Machine-learning estimates, not calculations

When interstitial Cl next to interstitial Mn in hexagonal La2O3 [P-3m1] is calculated with surrogate HSE06 hybrid DFT, the E_bind (isolated defects minus complex) for Cl_{i}⁺¹ + Mn_{i}⁺³ ⇌ (Cl_{i}–Mn_{i})⁺⁴ is 0.07 eV.
When a pair made of an I dopant on a N site and an As dopant on a N site (I_{N}–As_{N}) in wurtzite aluminium nitride [P6_3mc, No. 186] is calculated with ML-HSE06 hybrid DFT, the E_bind (isolated defects minus complex) for As_{N}⁰ + I_{N}⁰ ⇌ (As_{N}–I_{N})⁰ is 0.28 eV.
We ran ML-predicted HSE06 hybrid DFT on a pair made of a Zr dopant on a Sn site and a Be dopant on a Sn site (Zr_{Sn}–Be_{Sn}) in alpha-tin(II) oxide [P4/nmm, No. 129] (remark: shallow levels aren't counted) and found that its transition level ε(-2/-1) measured from the VBM is 0.6 eV.
When interstitial Ru diffusion in zircon-type hafnium(IV) silicate [I4_1/amd, No. 141] (+4 charge state) is calculated with estimated r2SCAN meta-GGA, the migration barrier is 1.51 eV.
We ran estimated HSE06 hybrid DFT on a pair made of a C vacancy and a P dopant on a Si site (V_{C}–P_{Si}) in 3C-carborundum [F-43m, No. 216] and found that its E_bind (isolated defects minus complex) for Fermi level at the conduction band minimum is 1.38 eV.
We ran estimated HSE06 hybrid DFT on P on F's site next to interstitial Co in CaF2 [Fm-3m] and found that its E_bind (isolated defects minus complex) for P_{F}⁺⁴ + Co_{i}⁺³ ⇌ (P_{F}–Co_{i})⁺⁷ is -2.24 eV.
When interstitial I diffusion in monoclinic hafnium(IV) oxide [P2_1/c, No. 14] (+3 charge state) is calculated with surrogate r2SCAN meta-GGA, the migration barrier is 2.54 eV.
When Mo on Si's site next to Pt on Si's site in diamond cubic Si [Fd-3m] is calculated with ML-predicted HSE06 hybrid DFT, the E_bind (isolated defects minus complex) for neutral pair from neutral constituents is 1.24 eV.
When a pair made of a Zr dopant on a B site and a Hf dopant on a B site (Zr_{B}–Hf_{B}) in hexagonal boron nitride is calculated with ML-HSE06 hybrid DFT, the E_bind (isolated defects minus complex) for Fermi level in the middle of the gap is -0.05 eV.
We ran ML-predicted HSE06 hybrid DFT on a pair made of an In vacancy and a Sr dopant on a Ga site (V_{In}–Sr_{Ga}) in monoclinic indium gallium zinc oxide [P2/m, No. 10] (ordered alloy) (remark: shallow levels aren't counted) and found that its transition level ε(-4/-3) measured from the VBM is 2.14 eV.
We ran ML-predicted HSE06 hybrid DFT on Ag on Zr's site next to Mg on Hf's site in HfZrO4 [Pc] (an ordered alloy) (remark: shallow levels aren't counted) and found that its transition level ε(0/+1) measured from the VBM is 0.6 eV.
We ran ML-HSE06 hybrid DFT on a vacancy of Ga next to interstitial Co in wurtzite GaN [P63mc] (remark: shallow levels aren't counted) and found that its transition level ε(0/+1) measured from the VBM is 1.1 eV.
When a pair made of an interstitial Mn atom and a Mg dopant on an Al site (Mn_{i}–Mg_{Al}) in alpha-aluminum(III) oxide is calculated with ML-predicted HSE06 hybrid DFT (remark: shallow levels aren't counted), the transition level ε(0/+1) measured from the VBM is 3.97 eV.
When H migration by the interstitial mechanism in SnO2 [P42/mnm] (rutile, charge -1) is calculated with ML-HSE06 hybrid DFT, the migration barrier is 0.72 eV.
When a pair made of a Ga dopant on a Zr site and a Cd dopant on a Zr site (Ga_{Zr}–Cd_{Zr}) in monoclinic zirconium(IV) oxide is calculated with ML-estimated HSE06 hybrid DFT, the E_bind (isolated defects minus complex) for Cd_{Zr}⁰ + Ga_{Zr}⁺¹ ⇌ (Cd_{Zr}–Ga_{Zr})⁺¹ is 1.14 eV.
We ran estimated HSE06 hybrid DFT on a pair made of Se on a lattice site and P on a lattice site (Se_{C}–P_{C}) in cubic diamond (carbon) and found that its E_bind (isolated defects minus complex) for neutral pair from neutral constituents is 0.8 eV.
When V_{In}-mediated K_{In} diffusion in zinc-blende indium monophosphide [F-43m, No. 216] (-5 charge state) is calculated with ML-r2SCAN meta-GGA, the migration barrier is 2.09 eV.
We ran ML-predicted HSE06 hybrid DFT on a pair made of Ti on a lattice site and P on a lattice site (Ti_{Ge}–P_{Ge}) in diamond-cubic germanium and found that its E_bind (isolated defects minus complex) for Fermi level at the valence band maximum is 0.24 eV.
When B on Si's site next to Li on Si's site in alpha-quartz SiO2 [P3221] is calculated with estimated HSE06 hybrid DFT, the E_bind (isolated defects minus complex) for B_{Si}⁻¹ + Li_{Si}⁰ ⇌ (B_{Si}–Li_{Si})⁻¹ is 1.86 eV.
When a pair made of a Nb dopant on a W site and a Li dopant on a W site (Nb_{W}–Li_{W}) in tungstenite (tungsten(IV) sulfide) [P6_3/mmc, No. 194] is calculated with ML-estimated HSE06 hybrid DFT (remark: shallow levels aren't counted), the transition level ε(-2/-1) measured from the VBM is 0.71 eV.
When Si on As's site next to interstitial Co in zinc-blende GaAs [F-43m] is calculated with ML-HSE06 hybrid DFT, the E_bind (isolated defects minus complex) for neutral pair from neutral constituents is 1.83 eV.
We ran ML-HSE06 hybrid DFT on Be on Mg's site next to P on O's site in MgO [Fm-3m] and found that its E_bind (isolated defects minus complex) for Be_{Mg}⁰ + P_{O}⁺³ ⇌ (Be_{Mg}–P_{O})⁺³ is 2.79 eV.
When a pair made of an interstitial K atom and a F dopant on a Te site (K_{i}–F_{Te}) in sphalerite-type cadmium(II) telluride is calculated with ML-HSE06 hybrid DFT (remark: shallow levels aren't counted), the transition level ε(0/+2) measured from the VBM is 1.08 eV.
When a pair made of an interstitial H atom and a Ca dopant on an In site (H_{i}–Ca_{In}) in cubic diindium trioxide is calculated with ML-estimated HSE06 hybrid DFT, the E_bind (isolated defects minus complex) for Ca_{In}⁰ + H_{i}⁺¹ ⇌ (Ca_{In}–H_{i})⁺¹ is 0.46 eV.